Formula & Functional & Remark & Refractive index at 633 nm \\
\hline
amorphous Si86P14 oxynitride with 50% N & ML-r2SCAN with HSE06's shift & a learned potential made the glass; this method failed a lab check & 1.768 \\
amorphous Ag83Al17 oxide & ML-r2SCAN with HSE06's shift & a learned potential made the glass; this method failed a lab check & 2.235 \\
amorphous Si67Mo18Y15 oxynitride with 40% N & ML-r2SCAN with HSE06's shift & a learned potential made the glass; this method failed a lab check & 1.960 \\
Fe₀.₄₁Se₀.₅₉ glass (mass density 2.540 g cm⁻³) & ML-r2SCAN with HSE06's shift & a learned potential made the glass; this method failed a lab check & 2.601 \\
hafnium boron lanthanum oxynitride glass (B/(Hf+B+La) = 0.14, La/(Hf+B+La) = 0.05, N/(N+O) = 0.1) & ML-r2SCAN with HSE06's shift & a learned potential made the glass; this method failed a lab check & 2.107 \\
Ti₀.₆₈Si₀.₂₆Al₀.₀₆O₁.₉₇ glass & ML-r2SCAN with HSE06's shift & a learned potential made the glass; this method failed a lab check & 2.071 \\
Zr₀.₅₆Hf₀.₂₈Si₀.₁₆O₂ glass & ML-r2SCAN with HSE06's shift & a learned potential made the glass; this method failed a lab check & 2.061 \\
amorphous Hf33Ta29Zr25La13 oxide & ML-r2SCAN with HSE06's shift & a learned potential made the glass; this method failed a lab check & 2.116 \\
aluminum barium magnesium silicon oxynitride glass (Ba/(Al+Ba+Mg+Si) = 0.2, Mg/(Al+Ba+Mg+Si) = 0.19, Si/(Al+Ba+Mg+Si) = 0.15, N/(N+O) = 0.35) & ML-r2SCAN with HSE06's shift & a learned potential made the glass; this method failed a lab check & 1.843 \\
amorphous Si62Al23Au15 oxide & ML-r2SCAN with HSE06's shift & a learned potential made the glass; this method failed a lab check & 1.586 \\
Si₀.₅₃B₀.₂₁Sr₀.₁₆Zr₀.₁O₁.₇₃ glass & ML-r2SCAN with HSE06's shift & a learned potential made the glass; this method failed a lab check & 1.591 \\
amorphous B63Ba37 oxynitride with 50% N & ML-r2SCAN with HSE06's shift & a learned potential made the glass; this method failed a lab check & 1.830 \\
Ti₀.₃₄W₀.₂₅Si₀.₂₃La₀.₁₈O₂.₁₆ glass & ML-r2SCAN with HSE06's shift & a learned potential made the glass; this method failed a lab check & 1.965 \\
Mg₀.₆₄Zn₀.₃₂Sn₀.₀₄O₁.₀₄ glass & ML-r2SCAN with HSE06's shift & a learned potential made the glass; this method failed a lab check & 1.832 \\
Pb₀.₄₅Nb₀.₃₈W₀.₁La₀.₀₇O₁.₈ glass & ML-r2SCAN with HSE06's shift & a learned potential made the glass; this method failed a lab check & 2.185 \\
amorphous Ga50Hf29W21 oxide & ML-r2SCAN with HSE06's shift & a learned potential made the glass; this method failed a lab check & 1.939 \\
amorphous Mo54Al32B14 oxide & ML-r2SCAN with HSE06's shift & a learned potential made the glass; this method failed a lab check & 1.794 \\
amorphous Se70Fe21In9 oxide & ML-r2SCAN with HSE06's shift & a learned potential made the glass; this method failed a lab check & 1.902 \\
amorphous N24H31B23Si22 at 1.950 g/cm³ & ML-r2SCAN with HSE06's shift & a learned potential made the glass; this method failed a lab check & 2.366 \\
B₀.₇₄Al₀.₂₃In₀.₀₃O₁.₅ glass & ML-r2SCAN with HSE06's shift & a learned potential made the glass; this method failed a lab check & 1.518 \\
amorphous Ta49Ti34Fe17 oxide & ML-r2SCAN with HSE06's shift & a learned potential made the glass; this method failed a lab check & 2.197 \\
Zn₀.₆Al₀.₄O₁.₂ glass & ML-r2SCAN with HSE06's shift & a learned potential made the glass; this method failed a lab check & 1.829 \\
Si₀.₅₂Mg₀.₃₃B₀.₁₅O₁.₅₉ glass & ML-r2SCAN with HSE06's shift & a learned potential made the glass; this method failed a lab check & 1.542 \\
silicon-nitrogen-hydrogen glass (31 at.% Si, 33 at.% N and 36 at.% H, mass density 1.984 g cm⁻³) & ML-r2SCAN with HSE06's shift & a learned potential made the glass; this method failed a lab check & 1.832 \\